Estimates, from a fitted model

For each compound: ML-estimated Young's modulus [GPa]; ML-estimated bulk modulus [GPa]; ML-estimated energy of formation [eV per atom]; ML-estimated total thermal conductivity [W/mK]
Zr$_3$SiC$_2$ is 298 170 -1.01 27.8
Fm-3m Nb0.72V0.28C is 480 300 -0.65 33.7
Pt-Rh compound Pt$_{3.5}$Rh$_{0.5}$ is 186 270 0.01 53
Ti$_{0.8}$W$_{0.2}$C (titanium tungsten carbide) is 502 270 -0.84 28.9
Zr-Ni-Sn compound Zr$_{0.5}$Ni$_2$Sn$_{2.5}$ is 143 120 -0.40 19.5
Y2Mg2Si2C is 147 90 -0.56 6.3
Al3Mn5N is 205 140 -0.38 6.2
In-Ru compound InRu is 187 170 -0.06 45.7